Surrogate-model predictions

Task: estimate the ML-r2SCAN+rVV10 result for Pm-3m ScAl3(100)/Fd-3m C(100) (remark: this method failed a lab check: work of separation).
Answer: ideal work of separation (W_sep) 4.85 J/m2

Q: What does ML-r2SCAN+rVV10 give for Immm V3B4(110)/Fm-3m HfC(100)?
A: The ideal work of separation (W_sep) is 3.2 J/m2.

Q: What does ML-r2SCAN+rVV10 give for Cmcm ZrSi2(021)/Fm-3m Fe3Al(110)?
A: The ideal work of separation (W_sep) is 3.27 J/m2.

Task: estimate the ML-r2SCAN+rVV10 result for Fm-3m LaMg3(100)/Pm-3m LaCd(100).
Answer: ideal work of separation (W_sep) 1.6 J/m2

Task: estimate the ML-r2SCAN+rVV10 result for Ta(110) in contact with Ti-terminated CaTiO3(010) (remark: this method failed a lab check: a work of adhesion's change between two substrates).
Answer: separation work 2.65 J/m2

Task: estimate the ML-r2SCAN+rVV10 result for P213 CoSi(110)/Fm-3m PtSn2(110).
Answer: ideal work of separation (W_sep) 2.3 J/m2

Task: estimate the ML-r2SCAN+rVV10 result for P6/mmm ThNi2(10-11)/Fm-3m Ac(111).
Answer: ideal work of separation (W_sep) 2.27 J/m2

Task: estimate the ML-r2SCAN+rVV10 result for Im-3m W(111) on I-42d AgGaS2(110) (remark: this method failed a lab check: work of separation).
Answer: ideal work of separation (W_sep) 2.62 J/m2

Q: What does ML-r2SCAN+rVV10 give for Pm-3m NdZn(110)/R-3 ZnTiO3(0001) (remark: this method failed a lab check: work of separation)?
A: The ideal work of separation (W_sep) is 1.89 J/m2.

Task: estimate the ML-r2SCAN+rVV10 result for Pm-3m HoRh(110)/I4/mcm W5Si3(100).
Answer: ideal work of separation (W_sep) 2.92 J/m2

Q: What does ML-r2SCAN+rVV10 give for P63/mmc Hf(0001)/I4/mcm Ir3Si(001)?
A: The ideal work of separation (W_sep) is 6.23 J/m2.

Task: estimate the ML-r2SCAN+rVV10 result for P63/mmc Ti(0001)/R-3c Ni3C(01-12).
Answer: ideal work of separation (W_sep) 5.25 J/m2

Q: What does ML-r2SCAN+rVV10 give for P-3m1 Ag2BaS2(0001)/P63/mmc WSe2(0001)?
A: The ideal work of separation (W_sep) is 0.5 J/m2.

Q: What does ML-r2SCAN+rVV10 give for P6/mmm FeSn(0001)/Pnma YAlO3(110) (remark: this method failed a lab check: work of separation)?
A: The ideal work of separation (W_sep) is 0.89 J/m2.

Q: What does ML-r2SCAN+rVV10 give for Im-3m W(110)/Pm-3m TbMg(111)?
A: The ideal work of separation (W_sep) is 3.14 J/m2.

Task: estimate the ML-r2SCAN+rVV10 result for Pmmn TaNi3(100)/P6/mmm La10Si8O3(10-10).
Answer: ideal work of separation (W_sep) 2.95 J/m2

Q: What does ML-r2SCAN+rVV10 give for P63/mcm Hf5Si3(10-10)/P63/mmc Ru(10-11)?
A: The ideal work of separation (W_sep) is 5.4 J/m2.

Q: What does ML-r2SCAN+rVV10 give for Pnnm FeAs2(010) on P-31m PbSb2O6(10-11)?
A: The ideal work of separation (W_sep) is 1 J/m2.

Task: estimate the ML-r2SCAN+rVV10 result for I-42d MgSiAs2(101)/P63/mmc LaSeF(10-10).
Answer: ideal work of separation (W_sep) 0.67 J/m2

Task: estimate the ML-r2SCAN+rVV10 result for Pm-3m CoAl(110)/Pa-3 PtAs2(110) (remark: this method failed a lab check: work of separation).
Answer: ideal work of separation (W_sep) 2.44 J/m2

Task: estimate the ML-r2SCAN+rVV10 result for Cmcm Pd3S(111)/Fm-3m CaTe(100) (remark: this method failed a lab check: work of separation).
Answer: ideal work of separation (W_sep) 1.44 J/m2

Task: estimate the ML-r2SCAN+rVV10 result for Fm-3m ScSb(100) on P21/c As2S3(010) (remark: this method failed a lab check: work of separation).
Answer: ideal work of separation (W_sep) 0.31 J/m2

Q: What does ML-r2SCAN+rVV10 give for Cu(111) on Si2N2O(110) (sinoite structure) (remark: this method failed its lab check)?
A: The separation work is 1.67 J/m2.

Q: What does ML-r2SCAN+rVV10 give for NiAl(110) in contact with LiGaO2(010) (remark: this method failed a lab check: a work of adhesion's change between two substrates)?
A: The separation work is 1.56 J/m2.

Task: estimate the ML-r2SCAN+rVV10 result for Pm-3m YPt3(100)/P42/mnm ZnF2(100) (remark: this method failed a lab check: work of separation).
Answer: ideal work of separation (W_sep) 1.4 J/m2

Q: What does ML-r2SCAN+rVV10 give for P63/mmc Lu(10-10)/Fm-3m Ir(100)?
A: The ideal work of separation (W_sep) is 5.88 J/m2.

Task: estimate the ML-r2SCAN+rVV10 result for I41md TaP(101)/P-3m1 Co2AlSi2(0001).
Answer: ideal work of separation (W_sep) 2.69 J/m2

Q: What does ML-r2SCAN+rVV10 give for P4/nmm LaOF(001) on F-43m ZnS(110)?
A: The ideal work of separation (W_sep) is 0.9 J/m2.

Q: What does ML-r2SCAN+rVV10 give for Immm Na2PtO2(011) on P-43m Cu3VS4(110)?
A: The ideal work of separation (W_sep) is 1.05 J/m2.

Q: What does ML-r2SCAN+rVV10 give for Fm-3m LaS(100)/P-3m1 TiSe2(0001)?
A: The ideal work of separation (W_sep) is 1.58 J/m2.

Task: estimate the ML-r2SCAN+rVV10 result for Pm-3m LaCd(110)/P4/mmm TaRu(101).
Answer: ideal work of separation (W_sep) 2.92 J/m2

Q: What does ML-r2SCAN+rVV10 give for P63/mmc Hf3Al3C5(0001)/Pnma SrNbO3(100)?
A: The ideal work of separation (W_sep) is 2.43 J/m2.